Neural-network predictions for materials that may not exist

At the ML model of the study of adsorption in HSE06 (starting from r2SCAN's structures) level, the hexagonal C2CrGeNb4(10-10) surface (space group P-6m2, no. 187) shows an adsorption energy of CO by HSE06 of -1.94 eV.
According to ML-r2SCAN+rVV10 with HSE06 band edges, monolayer SnO on W(111) (remark: this method failed a lab check) has an electron barrier of 1.89 eV.
At the ML-r2SCAN+rVV10 with HSE06 band edges level, Al3Sc(111) on top of β-silicon nitride-structured Si3N4(10−10) shows an electron barrier of 3.07 eV.
According to ML-r²SCAN, monoclinic CdHg2S3 (space group Cc, no. 9) (temperature: 300) has a mean lattice thermal conductivity with one isotope of each element at 300 K by the Boltzmann equation in r2SCAN of 0.53 W/(m K).